# Machine-learning estimates for real and hypothetical materials (not calculations)

crystal; functional; remark; predicted Tauc-plot optical bandgap [eV]
a-MgO-ZrO2-SiO2 (molar ratio 49:40:11); ML-r2SCAN with HSE06's shift; "a learned potential made the glass; this method failed a lab check"; 5.43
amorphous La58Fe23B19 oxynitride with 58% N; ML-r2SCAN with HSE06's shift; "a learned potential made the glass; this method failed a lab check"; 2.97
amorphous Hf74Co26 oxide; ML-r2SCAN with HSE06's shift; "a learned potential made the glass; this method failed a lab check"; 4.35
a-Se79S14B7; ML-r2SCAN with HSE06's shift; "a learned potential made the glass; this method failed a lab check"; 1.55
a-La2O3-PbO-SiO2-TiO2 (molar ratio 19.8:31.1:27.5:21.6); ML-r2SCAN with HSE06's shift; "a learned potential made the glass; this method failed a lab check"; 3.81
a-Si0.58Mg0.42O1.21N0.25; ML-r2SCAN with HSE06's shift; "a learned potential made the glass; this method failed a lab check"; 5.48
amorphous Al62Fe38 oxide; ML-r2SCAN with HSE06's shift; "a learned potential made the glass; this method failed a lab check"; 4.14
a-In2O3-SnO2-SiO2 (24.6 mol% SnO2 and 11.5 mol% SiO2, balance In2O3); ML-r2SCAN with HSE06's shift; "a learned potential made the glass; this method failed a lab check"; 2.21
a-Al0.59Y0.33La0.08O1.15N0.24; ML-r2SCAN with HSE06's shift; "a learned potential made the glass; this method failed a lab check"; 4.56
a-B87Sb13; ML-r2SCAN with HSE06's shift; "a learned potential made the glass; this method failed a lab check"; 2.43
a-HfO2-Lu2O3-SrO-Sc2O3 (molar ratio 41:16.7:30.8:11.5); ML-r2SCAN with HSE06's shift; "a learned potential made the glass; this method failed a lab check"; 5.34
amorphous Ta76Si19Ti5 oxide; ML-r2SCAN with HSE06's shift; "a learned potential made the glass; this method failed a lab check"; 4.70
a-WO3-Ta2O5 (molar ratio 67.5:32.5); ML-r2SCAN with HSE06's shift; "a learned potential made the glass; this method failed a lab check"; 4.08
a-Sc2O3-Al2O3-Ta2O5 (molar ratio 50:37:13); ML-r2SCAN with HSE06's shift; "a learned potential made the glass; this method failed a lab check"; 5.28
a-As41Ge39Se20; ML-r2SCAN with HSE06's shift; "a learned potential made the glass; this method failed a lab check"; 0.60
amorphous Si73Al14Ti13 oxide; ML-r2SCAN with HSE06's shift; "a learned potential made the glass; this method failed a lab check"; 4.72
amorphous Si43Ca42Y15 oxynitride with 47% N; ML-r2SCAN with HSE06's shift; "a learned potential made the glass; this method failed a lab check"; 4.18
a-P2O5-SiO2-ZnO-La2O3 (molar ratio 22.6:42.6:28.4:6.5); ML-r2SCAN with HSE06's shift; "a learned potential made the glass; this method failed a lab check"; 6.32
a-SiO2-P2O5-B2O3 (molar ratio 52.9:25:22.1); ML-r2SCAN with HSE06's shift; "a learned potential made the glass; this method failed a lab check"; 7.72
amorphous WO3-doped SiO2 (13 mol% WO3); ML-r2SCAN with HSE06's shift; "a learned potential made the glass; this method failed a lab check"; 5.03
amorphous Al74La16Ca10 oxide; ML-r2SCAN with HSE06's shift; "a learned potential made the glass; this method failed a lab check"; 6.12
a-La2O3-Ta2O5-PbO (molar ratio 32.3:29:38.7); ML-r2SCAN with HSE06's shift; "a learned potential made the glass; this method failed a lab check"; 3.97
a-Te60As29Ti11; ML-r2SCAN with HSE06's shift; "a learned potential made the glass; this method failed a lab check"; 0.78
amorphous Si58Al42 oxynitride with 11% N; ML-r2SCAN with HSE06's shift; "a learned potential made the glass; this method failed a lab check"; 5.99
a-HfO2-WO3-Al2O3 (molar ratio 62.7:29.2:8.1); ML-r2SCAN with HSE06's shift; "a learned potential made the glass; this method failed a lab check"; 4.19
amorphous Si49B37Al14 oxynitride with 46% N; ML-r2SCAN with HSE06's shift; "a learned potential made the glass; this method failed a lab check"; 5.16
amorphous Cr82Al12Mg6 oxide; ML-r2SCAN with HSE06's shift; "a learned potential made the glass; this method failed a lab check"; 3.80
a-TeO2-TiO2-Ta2O5 (molar ratio 58.7:32.6:8.7); ML-r2SCAN with HSE06's shift; "a learned potential made the glass; this method failed a lab check"; 3.69
a-La2O3-PbO-HfO2-TiO2 (molar ratio 29.9:29.9:23.4:16.9); ML-r2SCAN with HSE06's shift; "a learned potential made the glass; this method failed a lab check"; 3.49
amorphous Ge27Se42Te14As17; ML-r2SCAN with HSE06's shift; "a learned potential made the glass; this method failed a lab check"; 1.10
a-Ta55La34Se11; ML-r2SCAN with HSE06's shift; "a learned potential made the glass; this method failed a lab check"; 2.50
a-Si0.97Bi0.03O0.97N0.68; ML-r2SCAN with HSE06's shift; "a learned potential made the glass; this method failed a lab check"; 4.58